Machine-learning estimates, not calculations

- YB₁₂ (111)/ZrTe₂ (0001) junction: estimated r²SCAN+rVV10 work of separation 0.45 J/m^2
- Im-3m W(110) on P63mc CdBr2(0001) [4H polytype]: estimated r²SCAN+rVV10 (remark: this method failed a lab check: work of separation) work of separation 0.33 J/m^2
- LaMg₂ (100)/LaMg₃ (111) junction: estimated r²SCAN+rVV10 work of separation 1.64 J/m^2
- cubic TaN (100)/Ca₄As₂O (001) junction: estimated r²SCAN+rVV10 (remark: this method failed a lab check: work of separation) work of separation 1.17 J/m^2
- CoSi₂ (110)/PrPt₂ (110) junction: estimated r²SCAN+rVV10 work of separation 3.5 J/m^2
- KLuS₂ (101̄4)/RbTmS₂ (101̄4) junction: estimated r²SCAN+rVV10 work of separation 1.13 J/m^2
- Ba(110) on Al2O3(100) (β-gallia structure): estimated r²SCAN+rVV10 (remark: this method failed a lab check: a work of adhesion's change between two substrates) work of separation 0.48 J/m^2
- Fddd TiSi2(010) on Pm-3m Ti3AlN(110): estimated r²SCAN+rVV10 work of separation 4.22 J/m^2
- Ni₃S₂ (011̄2)/LaFeO₃ (100) junction: estimated r²SCAN+rVV10 (remark: this method failed a lab check: work of separation) work of separation 1.78 J/m^2
- Nb₃Se₄ (112̄0)/BaTe₂ (100) junction: estimated r²SCAN+rVV10 (remark: this method failed a lab check: work of separation) work of separation 0.66 J/m^2
- TiN (001)/HfSi₂ (101) interface: estimated r²SCAN+rVV10 (remark: this method has passed no lab check, and failed one on pairs that react) work of separation 1.5 J/m^2
- R-3m Ti5Al2C3(0001) on Fm-3m LaMg3(111): estimated r²SCAN+rVV10 work of separation 2.4 J/m^2
- Ni (100)/BaAgSb (101̄0) junction: estimated r²SCAN+rVV10 (remark: this method failed a lab check: work of separation) work of separation 1.57 J/m^2
- AlGaN₂ (100) [wurtzite (11-20)]/HfO₂ (011) [Pbca] junction: estimated r²SCAN+rVV10 work of separation 2.07 J/m^2
- GdTaO₄ (001)/GaP (110) junction: estimated r²SCAN+rVV10 work of separation 0.69 J/m^2
- P (010)/BeTe (110) junction: estimated r²SCAN+rVV10 work of separation 0.22 J/m^2